Surrogate-model predictions

Q: What does ML-HSE06 give for a pair made of an O vacancy and an interstitial Co atom in wurtzite zinc oxide?
A: The binding energy (positive if they attract) (between neutral defects) is 0.32 eV.

Task: estimate the estimated HSE06 result for a pair made of In incorporated on the Zr sublattice and Si incorporated on the Hf sublattice in monoclinic ordered Hf0.5Zr0.5O2 in Pc (ordered alloy phase).
Answer: binding energy (positive if they attract) (between neutral defects) 0.79 eV